Approximate values from a learned model for known or invented materials (not simulated directly):

Task: estimate the ML-DFT-PBEsol result for CGaMnTi in P3̄m1, #164.
Answer: resistivity at 300 K 37.3 μΩ cm

Q: What does ML-DFT-PBEsol give for Mg₂Rh₃Zn in Cmmm, #65?
A: The resistivity at 300 K is 5.4 μΩ cm.

Q: What does ML-DFT (r2SCAN) give for ordered HfGe₀.₅Sn₀.₅Te in Pccm, #49?
A: The resistivity at 300 K is 20.9 μΩ cm.

Q: What does ML-DFT (r2SCAN) give for Ag₁₄Mn₂Se₉ in P3̄, #147?
A: The resistivity at 300 K is 80 μΩ cm.

Task: estimate the ML-PBEsol+SOC result for Mn2Cr2SnSb in R3m.
Answer: resistivity at 300 K 77 μΩ cm

Q: What does ML-DFT (r2SCAN) give for Mn₂N₃Zr in P3̄m1, #164?
A: The resistivity at 300 K is 86 μΩ cm.

Task: estimate the ML-DFT (r2SCAN) result for LaSn3 in Pm-3m.
Answer: resistivity at 300 K 25.4 μΩ cm

Q: What does ML-PBEsol+SOC give for Au₂V in P6/mmm, #191?
A: The resistivity at 300 K is 36.9 μΩ cm.